Output of a DFT surrogate for known or invented materials

[ML-r²SCAN] Ag3Os2Au3 (P21/m), neutral osmium monovacancy, osmium-rich environment: E_f = 0.99 eV
[ML-r²SCAN] Ba6InAl (I4/mmm), neutral Al vacancy, Al-rich: E_f = 0.53 eV
[ML-HSE06] HfSnO4 (P2/c), neutral oxygen monovacancy, oxygen-rich environment: E_f = 4.58 eV
[ML-r²SCAN] CaF2-type NiSi2, neutral nickel monovacancy, nickel-rich environment: E_f = 2.45 eV
[ML-r²SCAN] Ca2ZnN2 (I4/mmm), neutral zinc monovacancy, zinc-rich environment: E_f = 2.80 eV
[ML-r2SCAN+rVV10] CaLa2S4 (R-3m), neutral S vacancy, S-rich: E_f = 4.66 eV
[ML-r²SCAN] Tl3Au5S4 (R-3m), neutral gold monovacancy, gold-rich environment: E_f = 0.99 eV
[ML-r²SCAN] MgBe3Se4 (C222), neutral selenium monovacancy, selenium-rich environment: E_f = 4.54 eV
[ML-r²SCAN] Mg2CaAg2 (P4/mbm), neutral magnesium monovacancy, magnesium-rich environment: E_f = 1.09 eV
[ML-r²SCAN] Fe2VS4 (P-1), neutral S vacancy, S-rich: E_f = 2.50 eV
[ML-r²SCAN] Al3GaO6 (P1), neutral oxygen monovacancy, oxygen-rich environment: E_f = 5.91 eV
[ML-r²SCAN] SrSc2Ru12Rh15 (P4/m), neutral ruthenium monovacancy, ruthenium-rich environment: E_f = 1.54 eV